# ML estimates for real and hypothetical materials

Compound & Symmetry & Case & Method & Remark & Result \\
\hline
C3 Ga1 N3 V9 Zn2 & Pmm2 & (010) face & ML-BEEF-vdW, on RPBE's structures & - & H adsorption energy (BEEF-vdW) -0.27 eV \\
glassy Sb$_{19}$S$_{62}$Ga$_{19}$ & - & - & an ML model of a learned potential & - & specific mass 3.72 g/cc \\
P6$_{2}$22 NbSi$_{2}$(0001) contact to P3$_{1}$21 BiPO$_{4}$(10-10) & - & - & ML-r²SCAN+rVV10 with HSE06 band edges & this method failed a lab check & n-SBH 1.77 eV \\
TlBaO2F & P4mm & - & ML-r²SCAN+rVV10 & - & electron effective mass m* 0.32 m_0 \\